Machine-learning estimates for known or invented materials:

When AuGa in contact with GaN(10-10) is calculated with ML-r2SCAN with HSE06 band edges (remark: this method failed a lab check), the electron barrier height is 1.00 eV.
When Nb3Ga in contact with diamond(111) is calculated with ML-r2SCAN with HSE06 band edges (remark: this method failed a lab check), the electron barrier height is 3.99 eV.